Estimates for ideal, clean interfaces

With surrogate r²SCAN+rVV10, we obtain for hexagonal TaSi2 (10-10) grown on tetragonal SnO2 (100) (remark: this method failed a lab check: work of separation) a W_sep of 3.05 J/m^2.
With surrogate r²SCAN+rVV10, we obtain for cubic FeRh (111) grown on L12 VIr3 (110) a W_sep of 5.62 J/m^2.
With surrogate r²SCAN+rVV10, we obtain for orthorhombic Cu2GeTe3 (010) grown on cubic GeTe (110) (remark: this method failed a lab check: work of separation) a W_sep of 0.68 J/m^2.
With surrogate r²SCAN+rVV10, we obtain for rhombohedral SnSb2Te4 (0001) grown on orthorhombic K2Se3 (110) a W_sep of 0.25 J/m^2.
Calculations on Pnma SrRuO3(010) on P6/mmm YCu5(10-10) with surrogate r²SCAN+rVV10 yield a W_sep of 4.11 J/m^2.
With surrogate r²SCAN+rVV10, we obtain for hcp Tl (0001) grown on hexagonal MgB2 (10-11) a W_sep of 1.11 J/m^2.
With surrogate r²SCAN+rVV10, we obtain for P6/mmm BaAg5(11-21) on I4/m Nb5Te4(110) a W_sep of 1.1 J/m^2.
Calculations on fcc Co (111) grown on C15 MgCu2 (111) with surrogate r²SCAN+rVV10 yield a W_sep of 3.61 J/m^2.
With surrogate r²SCAN+rVV10, we obtain for I4/mmm In(101) on P4/mmm FePt(100) a W_sep of 2.95 J/m^2.
With surrogate r²SCAN+rVV10, we obtain for P4/mbm V3B2(110) on Fm-3m Rh(111) a W_sep of 6.04 J/m^2.
With surrogate r²SCAN+rVV10, we obtain for P-31m Ta2N(0001) on Im-3m Cs(100) a W_sep of 1.3 J/m^2.
With surrogate r²SCAN+rVV10, we obtain for α-Ti3SiC2 (0001) grown on orthorhombic Cu3Ge (001) a W_sep of 4.01 J/m^2.
Calculations on body-centered tetragonal In (101) grown on rhombohedral PdCoO2 (01-12) with surrogate r²SCAN+rVV10 yield a W_sep of 1.58 J/m^2.
Calculations on I-4 Ni3P(110) on Fm-3m NiSi2(110) with surrogate r²SCAN+rVV10 yield a W_sep of 2.49 J/m^2.
Calculations on trigonal Co2AlSi2 (11-20) grown on cubic HfN (100) with surrogate r²SCAN+rVV10 yield a W_sep of 2.53 J/m^2.
With surrogate r²SCAN+rVV10, we obtain for L12 ScRh3 (110) grown on kagome CoSn (10-10) a W_sep of 3.45 J/m^2.
With surrogate r²SCAN+rVV10, we obtain for orthorhombic ScAlN2 (110) [wurtzite (10-10)] grown on cubic AgBr (100) a W_sep of 1.08 J/m^2.
With surrogate r²SCAN+rVV10, we obtain for tetragonal Ba2Nb5O9 (001) grown on cubic NiAl (111) a W_sep of 1.65 J/m^2.
With surrogate r²SCAN+rVV10, we obtain for Fm-3m YH2(111) on Fddd TiSi2(001) a W_sep of 2.02 J/m^2.
With surrogate r²SCAN+rVV10, we obtain for γ-Li3PO4 (100) grown on antifluorite Li2O (111) a W_sep of 0.51 J/m^2.
Calculations on tetragonal MoO2 (100) grown on hexagonal Pd2Si (0001) with surrogate r²SCAN+rVV10 yield a W_sep of 1.37 J/m^2.
With surrogate r²SCAN+rVV10, we obtain for bcc Cr (110) grown on fcc Cu (100) a W_sep of 3.93 J/m^2.
With surrogate r²SCAN+rVV10, we obtain for P63/mmc Ru(0001) on R-3m Ba3As2O8(0001) (remark: this method failed a lab check: work of separation) a W_sep of 0.48 J/m^2.
With surrogate r²SCAN+rVV10, we obtain for fcc Al (111) grown on trigonal Li2ZrF6 (10-10) (remark: this method failed a lab check: work of separation) a W_sep of 0.18 J/m^2.
Calculations on hexagonal Mg (10-10) grown on tetragonal ScPO4 (110) with surrogate r²SCAN+rVV10 (remark: this method failed a lab check: work of separation) yield a W_sep of 0.63 J/m^2.
With surrogate r²SCAN+rVV10, we obtain for Pm-3m LaMg(110) on Pm-3m HfIr3(110) a W_sep of 4.49 J/m^2.
With surrogate r²SCAN+rVV10, we obtain for orthorhombic PtSi (100) grown on monoclinic Co2Al9 (011) a W_sep of 3.4 J/m^2.
With surrogate r²SCAN+rVV10, we obtain for fcc Au (111) grown on rhombohedral BaTiF6 (01-12) (remark: this method failed a lab check: work of separation) a W_sep of 0.32 J/m^2.
With surrogate r²SCAN+rVV10, we obtain for orthorhombic Rh2O3 (001) grown on chalcopyrite CaGeN2 (001) a W_sep of 2.66 J/m^2.
Calculations on hexagonal Dy (10-10) grown on 1T'-MoTe2 (001) with surrogate r²SCAN+rVV10 yield a W_sep of 1.73 J/m^2.
With surrogate r²SCAN+rVV10, we obtain for Pm-3m HoTl(110) on Cmcm ZrGe2(001) a W_sep of 2.13 J/m^2.
With surrogate r²SCAN+rVV10, we obtain for R-3m Bi(01-12) on Cmc21 Ag2GeS3(110) (remark: this method failed a lab check: work of separation) a W_sep of 0.62 J/m^2.